Estimates for ideal, clean interfaces

| Compound | Theory | Remark | Result |
|---|---|---|---|
| interface between Cu₃Au(111) and W₂B(101) (CuAl2 structure) | ML-estimated r2SCAN+rVV10 | this method has passed no lab check, and failed one on pairs that react | work of interfacial separation per unit area 3.76 J m⁻² |
| cubic LaTe(100)/WC-type MoP(10-11) stack | ML-estimated r2SCAN+rVV10 | - | interface separation energy 2 J m⁻² |
| monoclinic ZnSiO₃(100)/zircon-type TaBO₄(110) stack | ML-estimated r2SCAN+rVV10 | - | interface separation energy 1.24 J m⁻² |
| Fm-3m AcH2(111) on Pm-3m Ti3AlC(110) | ML-estimated r2SCAN+rVV10 | - | interface separation energy 2.02 J m⁻² |